Estimated by a model fitted to DFT

When an orthorhombic ScGe2 (001)/cubic ScRh3 (100) stack is calculated with ML-predicted r²SCAN+rVV10, the ideal work of separation is 4.6 J/m².

When Pbcm PbO(100) on P63/mmc InSe(0001) is calculated with ML-predicted r²SCAN+rVV10, the ideal work of separation is 0.29 J/m².

We ran ML-predicted r²SCAN+rVV10 on Pm-3m ThRh3(111) on P63/mmc TaS2(0001) and found that its ideal work of separation is 2.38 J/m².

We ran ML-predicted r²SCAN+rVV10 on a hexagonal Mg (0001)/tetragonal Ag2ZnSnS4 (103) stack (remark: this method failed a lab check: work of separation) and found that its ideal work of separation is 1.37 J/m².